Approximate values: calculated results with some random noise added.

At the approximate DFT (r2SCAN) level, the binding energy of the complex (energy cost of separating the pair) for Mg_Al[-1] + V_Al[-2] ⇌ (Mg_Al–V_Al)[-3] for the vacancy-Mg pair (V_Al–Mg_Al) in 2H-AlN (remark: Mg_Al–v_Al can rearrange into a lower defect; v_Al can rearrange into a lower defect) is -0.9 eV.
If approximate hybrid DFT (HSE06) is used for the vacancy-P pair (V_Cd–P_Te) in zincblende CdTe (remark: the host may rearrange around P_Te–v_Cd(0); P_Te–v_Cd can rearrange into a lower defect), the resulting binding energy of the complex (energy cost of separating the pair) for neutral pair from neutral constituents is about 1.41 eV.
Evaluating the (-1/0) thermodynamic transition level above the valence band edge for the H-vacancy pair (Hᵢ–V_W) in 2H-WSe₂ (P6₃/mmc, hexagonal) with approximate DFT (r2SCAN) gives 0.09 eV.
Q: What is the approximate DFT (r2SCAN) vacancy–solute binding energy (positive values indicate attraction) for diffusion of Ru-site W via Ru vacancies in hcp Ru? A: about -0.03 eV.
As for the vacancy-Li pair (V_Zn–Li_Zn) in indium gallium zinc oxide (InGaZnO₄) (P2/m, monoclinic, modeled as an ordered alloy) (remark: the host may rearrange around Li_Zn–v_Zn(0)), the (-2/0) thermodynamic transition level above the valence band edge with approximate hybrid DFT (HSE06) comes out at 1.03 eV.
In approximate DFT (r2SCAN), the E_seg (relative to bulk Si₀.₅Ge₀.₅) associated with C in place of Ge or Si at the interface of Si0.5Ge0.5 on Si(110) (0.6×10¹⁴ per cm²) (remark: the alloy is an ordered stand-in) is -0.2 eV.
Result for C in place of As at the interface of AlAs on GaAs(001) (0.78×10¹⁴ per cm²), approximate DFT (r2SCAN) level, E_seg (relative to bulk AlAs): about -0.22 eV.
As for P on Si's site next to a vacancy of N in β-Si3N4 (P63/m) (remark: P_Si–v_N can rearrange into a lower defect), the binding energy of the complex (energy cost of separating the pair) for P_Si[+1] + V_N[-1] ⇌ (P_Si–V_N)[0] with approximate DFT (r2SCAN) comes out at about 2.13 eV.
With exchange and correlation described by approximate hybrid DFT (HSE06), the binding energy of the complex (energy cost of separating the pair) for Fermi level in the middle of the gap for the vacancy-Be pair (V_Sb–Be_Ga) in zincblende GaSb (remark: v_Sb can rearrange into a lower defect) is about 0.82 eV.
The E_v(SrTiO₃) - E_v(SrBi₂Ta₂O₉) that approximate r2SCAN+rVV10 with HSE06 band edges assigns to a Pm3̄m SrTiO₃(100)/Cmc2₁ SrBi₂Ta₂O₉(100) junction is about 0.28 eV.
The approximate hybrid DFT (HSE06) prediction for the metastable (+2/+3) thermodynamic transition level below the conduction band edge of N on the O site (N_O) in rhombohedral LaAlO₃ is 4.1 eV.
In approximate hybrid DFT (HSE06), the (-2/-1) thermodynamic transition level above the valence band edge associated with the Cl-Al pair (Cl_C–Al_Si) in 4H-SiC (P6₃mc, hexagonal) is about 2.63 eV.
In the approximate DFT (r2SCAN) description of largely disordered SrTl in contact with a-HfO₂, with 4.5 O/nm² at the interface (remark: a learned potential made the glass), the unrelaxed work of adhesion is about 2.50 J/m2.
Within the approximate hybrid DFT (HSE06) approximation, the binding energy of the complex (energy cost of separating the pair) for Fermi level at the valence band maximum for the Mg-Mg pair (Mg_Si–Mg_Si) in alpha-quartz SiO₂ (remark: Mg_Si–Mg_Si can rearrange into a lower defect; the host may rearrange around Mg_Si(+1); a lower state of Mg_Si(+1) may be missing) takes the value about 1.5 eV.
In this work, the (-2/-1) thermodynamic transition level below the conduction band edge for the vacancy-Se pair (V_Mo–Se_S) in 2H-MoS₂ (P6₃/mmc, hexagonal) at the approximate hybrid DFT (HSE06) level is 0.20 eV.
Our approximate hybrid DFT (HSE06) estimate of the metastable (-3/-2) thermodynamic transition level below the conduction band edge for the F-C pair (Fᵢ–C_O) in monoclinic HfO₂ (P2₁/c, monoclinic) (remark: C_O–F_i can rearrange into a lower defect) is about 2.63 eV.
The approximate hybrid DFT (HSE06) result for the binding energy of the complex (energy cost of separating the pair) for O_N[+1] + Hᵢ[-1] ⇌ (O_N–Hᵢ)[0] of O on N's site next to interstitial H in Si2N2O (Cmc21) is about 2.3 eV.
Turning to the vacancy-N pair (V_Mg–N_O) in B1 MgO (remark: N_O–v_Mg can rearrange into a lower defect), the approximate DFT (r2SCAN) energy of the lowest-lying structure found with net charge -3 and pair distance 3.64 Å, referenced to the closest pair amounts to about -0.98 eV.
